Predictions of a model fitted to DFT (not calculations).

When InAlP (62.5% In)/In0.125Al0.6875Ga0.1875As0.125P0.875, coherently strained to (001)-oriented GaAs is calculated with ML-HSE06 + spin-orbit coupling (remark: this method failed a lab check), the hole barrier from the first layer into the second is 0.1 eV.
When the (0001) facet of Rb3InTeS3 in P-3, No. 147 (from the bulk band edges) is calculated with ML-r2SCAN+rVV10, the ionization potential is 3.8 eV.
When Ni3In7 in Im-3m, No. 229 is calculated with ML-DFT-r2SCAN, the plasma frequency is 4.5 eV.
When Hf2Mg2GeBiB2 in R3m, No. 160 is calculated with ML-DFT-r2SCAN, the resistivity at 300 K is 18 μΩ cm.
We ran ML-DFT-r2SCAN on ordered LaMg0.5Zn1.5Au2 in P-4m2, No. 115 and found that its plasma frequency is 4.4 eV.
When ZnTe/MgS on InSb(001) is calculated with ML-HSE06 + spin-orbit coupling (remark: this method failed a lab check), the hole barrier from the first layer into the second is 1.8 eV.
When YIr on 3C-SiC(001) is calculated with ML-r2SCAN with HSE06 band edges (remark: this method failed a lab check), the electron barrier is 0.5 eV.
When amorphous SiO2/HfO2 with an oxide layer of 50% Na and 50% W is calculated with ML-DFT-r2SCAN (remark: a learned potential made the glass; this method failed a lab check; the HfO2 is largely crystalline), the threshold shift is -1.01 V.